Estimated by a model fitted to DFT

crystal, symmetry, case, theory, remark, result
alpha-quartz silicon(IV) oxide, #154, Hf_Si–Ca_Si pair, ML-predicted DFT-HSE06, -, binding energy of the complex (energy cost of separating the pair) for Ca_Si⁻ + Hf_Si⁰ ⇌ (Ca_Si-Hf_Si)⁻ 0.51 eV
AlN (aluminium nitride), -, P_N–Hf_Al pair, ML-predicted DFT-HSE06, shallow levels aren't counted, transition level (4+/3+) above Ev 0.01 eV
LaAlO3 (lanthanum aluminium oxide), #167, "interstitial As diffusion, rhombohedral, net charge +5", estimated DFT-HSE06, -, migration barrier 2.66 eV
Cu2O (red copper oxide), #224, "interstitial Sb diffusion, cuprite, triply positive", ML-DFT-r2SCAN, -, migration barrier 0.94 eV
monoclinic HfO2, P21/c, C on Hf's site next to Cd on Hf's site, ML-predicted DFT-HSE06, -, binding energy of the complex (energy cost of separating the pair) for C_Hf⁴⁻ + Cd_Hf²⁻ ⇌ (C_Hf-Cd_Hf)⁶⁻ -1 eV
4H-SiC, P63mc, Bi on C's site next to F on C's site, ML-predicted DFT-HSE06, shallow levels aren't counted, acceptor level (0/-) above Ev 2.88 eV
rutile titanium(IV) oxide, #136, Li_i–Be_Ti pair, ML-DFT-HSE06, shallow levels aren't counted, transition level (+/-) above Ev 0.67 eV
GeO2 (germanium(IV) oxide), #136, "interstitial Mo diffusion, rutile, net charge +6", estimated DFT-HSE06, -, migration barrier 1.73 eV